A fitted model's guesses for possibly hypothetical materials:

ML-r2SCAN+U run on CoF3 (I4/mcm) finished: mean electron effective mass = 24.4 m_e
ML-r2SCAN+rVV10 run on Cs₉SbTe₃ (P4/mmm, no. 123) finished: estimated band gap = 0.66 eV
ML-r²SCAN run on AgLa₃O₇Si (P6₃, no. 173) (remark: without LO-TO splitting) finished: highest zone-center phonon frequency = 898 cm-1
ML-r2SCAN, quasi-harmonic to first order run on Gd₅O₁₄Y₅ (C2/c, no. 15) finished: mean linear thermal expansion at 300 K by r2SCAN = 7.6 10⁻⁶/K
ML-r²SCAN run on La2Co2Ge2C (P-6c2), (11-20) surface finished: work function = 3.02 eV
ML-r²SCAN run on RhV₁₁ (Immm, no. 71) finished: formation energy = -0.15 eV/atom
ML-r²SCAN run on Mo₂NbTaV (Imm2, no. 44) finished: shear modulus = 71 GPa
ML-HSE06 run on AsIn₂LiTe₂ (I-4m2, no. 119) finished: estimated band gap = 1.37 eV
ML-r2SCAN+rVV10 run on ZnGeAs₂(100) deposited on BeSe(110), lattice match 2 (remark: this method failed a lab check) finished: work of separation = 0.37 J/m²
ML-r2SCAN with HSE06 band edges run on CaGeLa₂O₆ (R-3, no. 148), Sr-for-La substitution, under the most favorable growth conditions for the defect (remark: further charges may be stable) finished: formation energy with Fermi level in mid gap = -0.74 eV
ML-HSE06 run on As₈BeCd₃Ge₂Si₂ (C2/m, no. 12) finished: estimated band gap = 0.66 eV
ML-HSE06 + spin-orbit coupling run on InₓGa₁₋ₓAs (x = 0.9375)/InₓGa₁₋ₓP (x = 0.4375) interface on InAs(001) (remark: this method failed a lab check) finished: hole barrier from the first layer into the second = 0.03 eV
ML-r2SCAN+rVV10 run on amorphous SiBN (atomic ratio Si:B:N = 22:42:36, ρ = 2.332 g/cm³) (remark: a learned potential made the glass) finished: formation energy = -0.52 eV/atom
ML-r2SCAN+rVV10 with HSE06 band edges run on P-3m1 MgBr2(0001) on R-3m Sb2GeS4(0001) finished: valence offset (film less substrate) = -2.50 eV
ML-r2SCAN and r2SCAN+rVV10 run on InSiGe3AsSe7 (Pmm2) finished: static dielectric constant = 15.1
ML-r²SCAN run on Cu₃NbSSe₃(11-20) surface (R3m, no. 160) finished: surface energy = 0.60 J/m2
ML-r2SCAN+rVV10 run on amorphous zirconium lanthanum aluminum hafnium oxide (La/(Zr+La+Al+Hf) = 0.29, Al/(Zr+La+Al+Hf) = 0.18, Hf/(Zr+La+Al+Hf) = 0.08) (remark: a learned potential made the glass) finished: Young's modulus = 116 GPa
ML-r²SCAN run on Ti₃Tc/a-ZrO₂ interface (remark: a learned potential made the glass; this method failed a lab check) finished: effective work function = 3.77 eV
ML-r²SCAN run on Pd₃Rb₂Se₄(001) surface (Fmmm, no. 69) finished: ionization energy = 3.72 eV
ML-r2SCAN with HSE06 band edges run on F₄NiSr (Cmc2₁, no. 36), Gd-for-Ni substitution (remark: further charges may be stable; 4f levels left out) finished: transition level above valence band (0/-1) = 5.55 eV
ML-r2SCAN+rVV10 run on Pnma SnS(100) on Pm-3m TlBr(110) (remark: this method failed a lab check) finished: work of separation = 0.36 J/m²
ML-r2SCAN+rVV10 run on Cl₄HIn₂NaS₂ (Pmmn, no. 59) (remark: without LO-TO splitting) finished: highest zone-center phonon frequency = 2678 cm-1
ML-HSE06 run on Dy₆SeSr₄Te₁₂ (P2₁, no. 4) (remark: 4f levels left out) finished: estimated band gap = 1.43 eV
ML-r²SCAN run on B₆EuTi₁₂ (R-3m, no. 166) finished: estimated band gap = 0.00 eV